Task: estimate the ML-r2SCAN result for the (110) surface of WCr4As4 (I4/m).
Answer: ΔE_O* (r2SCAN) -0.14 eV

Q: What does ML-r2SCAN give for the ordered GaMo1.5W1.5N5(20-1) surface (C2/m)?
A: The ΔE_F* (r2SCAN) is -1.20 eV.

Task: estimate the ML-RPBE result for the (110) surface of Nd2Cr2SnCoO (C2/m).
Answer: DFT-RPBE adsorption energy E_ads of N -1.13 eV

Q: What does an ML model of the study of adsorption in HSE06 (starting from r²SCAN's structures) give for the (102) surface of SrSiAs2 (I-42d)?
A: The ΔE_O* (HSE06) is -0.78 eV.

Q: What does ML-r2SCAN give for the La2C3(110) surface (I-43d)?
A: The ΔE_H* (r2SCAN) is -0.92 eV.

Q: What does ML-RPBE give for the Sc6As3P2S(100) surface (C2/m)?
A: The DFT-RPBE adsorption energy E_ads of S is -0.53 eV.

Task: estimate the ML-r2SCAN result for the Ni8Fe3Ga3MnHo(10-11) surface (R3m).
Answer: ΔE_H* (r2SCAN) -0.81 eV

Q: What does ML-RPBE give for the (010) surface of NdYGe2H2 (Pmn21)?
A: The DFT-RPBE adsorption energy E_ads of N is 0.02 eV.

Q: What does an ML model of the study of adsorption in HSE06+D4 (starting from r²SCAN's structures) give for the BaTe2(0001) surface (P-3m1)?
A: The CO adsorption energy (HSE06+D4) is -0.26 eV.

Task: estimate the ML-RPBE result for the PdMoCoSr3O7(101) surface (P212121).
Answer: DFT-RPBE adsorption energy E_ads of O 0.07 eV

Q: What does ML-RPBE give for the CoSc4SiB2(111) surface (P4/mmm)?
A: The adsorption energy of OH calculated with the RPBE functional is -1.99 eV.

Task: estimate the ML model of the study of adsorption in HSE06 (starting from r²SCAN+rVV10's structures) result for the WHgO3(100) surface (Pm-3m).
Answer: ΔE_H* (HSE06) -0.46 eV